Formula & Space group & Method & Remark & Result \\
\hline
RbEuCr2O8 & P-3m1 & ML-DFT (r2SCAN) & - & energy separation to the next conduction band of the same spin 2.3 eV \\
non-crystalline 78SiO$_2$–14ZrO$_2$–8BaO (mol%) & - & ML-r2SCAN+rVV10 & a learned potential made the glass & avg. CN of cations 4.5 \\
C$_8$H$_{11}$Cl$_2$SbPtSe & P$\bar{1}$ & ML-hybrid DFT (HSE06) & - & estimated minimum vertical gap between the valence and conduction bands 3.6 eV \\
KRaLaMoO6 & Pm & ML-DFT (r2SCAN) & - & cohesion energy calculated with SO coupling 5.7 eV atom⁻¹ \\
Mo$_2$S$_5$ & P3m1 & ML-DFT (r2SCAN) & - & m$_e$* in the ab plane 1.0 m₀ \\
CdAs$_2$O$_6$ (10$\bar{1}$1) (P$\bar{3}$1m) on SrTiO$_3$ (110) (Pm$\bar{3}$m) & - & ML-r2SCAN+rVV10 & - & interfacial dipole 1.4 eV \\
Sc4CuNi3 & P4/mmm & ML-DFT (r2SCAN) & - & absorptive part of the interband relative permittivity at 0.75 eV 17 \\
RuAl3 & P42/mnm & ML-r2SCAN + spin-orbit coupling & - & spin-splitting parameter α of the valence band 0.000 eV Å \\